formula & space group & case & method & remark & result \\
\hline
Li$_{3}$S$_{2}$ & R$\bar{3}$, rhombohedral & antisite S on the Li sublattice (S$_{Li}$) & ML-r2SCAN+rVV10 with HSE06 band edges & further charges may be stable & transition level ε(0/+1) measured from the VBM 1.09 eV \\
In & I4/mmm, tetragonal & Ga in dilute solid solution & ML-r2SCAN & - & dissolution energy from the elemental solute 0.41 eV \\
Na$_{2}$CuVF$_{7}$ & Pnma, orthorhombic & - & ML-HSE06 & - & electronic contribution to the dielectric constant 2.27 \\
BaMgGe & Pnma, orthorhombic & vacant Mg site (Va$_{Mg}$) & ML-r2SCAN with HSE06 band edges & further charges may be stable & transition level ε(-1/0) measured from the VBM 0.00 eV \\
Bi$_{2}$OF$_{4}$ & C2/c, monoclinic & temp. 300 K & ML-r2SCAN & - & isotopically pure lattice thermal conductivity 1.49 W/(m·K) \\
Ti$_{3}$Ag$_{2}$Al$_{4}$ & Cmmm, orthorhombic & - & ML-r2SCAN & - & E$_{f}$ -0.29 eV per atom \\
melt-quenched amorphous Zr$_{0.62}$Ca$_{0.31}$Mg$_{0.07}$O$_{1.62}$ & - & - & ML-r2SCAN+rVV10 & a learned potential made the glass & formation energy per atom -3.53 eV per atom \\
Si0.59375Ge0.40625/Si0.875Ge0.0625Sn0.0625 on Si0.9375Sn0.0625(001) & - & - & ML-HSE06 with spin–orbit coupling & this method failed a lab check & valence band offset ΔE$_{v}$ (positive if lower in Si$_{0.875}$Ge$_{0.0625}$Sn$_{0.0625}$) 0.11 eV \\